Be3Bi on HfO2 | ML-r²SCAN (remark: a learned potential made the glass; this method failed a lab check) | metal gate effective work function: 3.50 eV
CaMnF4 (space group I4/mcm) | ML-PBE0 | estimated band gap: 6.39 eV
LaMgPd2In4 (space group Amm2) | ML-r²SCAN | modulus of rigidity (G): 28.9 GPa
Na3Sb3C5N10 (space group I-42d) | ML-HSE06 | high-frequency dielectric constant: 3.71
ScGe2 (space group Cmcm), Ge–Sc exchange defect, charge: 0 | ML-r²SCAN | swap energy ΔE_swap for two nearby atoms: 2.79 eV
Cs2ZrSe3 (space group Cmcm) | ML-r2SCAN+rVV10 | B0: 23.1 GPa
HfZrO4(001) [P-1] [baddeleyite (001)]/Al(111) [Fm-3m] interface | ML-r2SCAN+rVV10 (remark: this method failed a lab check) | interface separation energy: 1.61 J m-2
(301) WAu8 surface (space group I4/mmm) | ML-RPBE | ΔE_O (RPBE): 0.08 eV
non-crystalline SnO2–MgO–HfO2 (55 mol% SnO2, 32 mol% MgO, 13 mol% HfO2) | ML-r2SCAN+rVV10 (remark: a learned potential made the glass) | energy of formation from the elements: -2.34 eV atom⁻¹
O-terminated diamond(001)/HfPt3 interface | ML-r²SCAN | interface energy per unit area: -1.58 J m-2
PtCo7 (space group Fm-3m), (110) surface | ML-r²SCAN | electron work function: 4.56 eV
non-crystalline TiO2–SiO2–La2O3–SrO (45.5 mol% TiO2, 42.3 mol% SiO2, 5.8 mol% La2O3, 6.3 mol% SrO) | ML-r2SCAN+rVV10 (remark: a learned potential made the glass) | dens.: 3.59 g/cm³